Surrogate-model predictions

Crystal; Functional; Remark; Work of interfacial separation [J/m²]
P63/mcm Ta5N6(0001) on P63/mmc Dy(0001); ML-r2SCAN+rVV10; -; 3.28
TaN(11-20) (P-6m2) on top of fcc Pt(110); ML-r2SCAN+rVV10; -; 4.78
orthorhombic W2C(010) on top of monoclinic ZrS3(001); ML-r2SCAN+rVV10; this method failed a lab check: work of separation; 2.13
trigonal ZrSe2(0001) on top of tetragonal Cu2S(102); ML-r2SCAN+rVV10; -; 0.58
cubic AuZn(111) on top of tetragonal TaMoN(001); ML-r2SCAN+rVV10; -; 1.5
B27-TiB(101) on top of bcc Li(110); ML-r2SCAN+rVV10; -; 2.59
cubic Ca(110) on top of cubic Ir(110); ML-r2SCAN+rVV10; -; 3.74
β-Ta2N(10-10) on top of tetragonal HfO2(100); ML-r2SCAN+rVV10; this method failed a lab check: work of separation; 2.37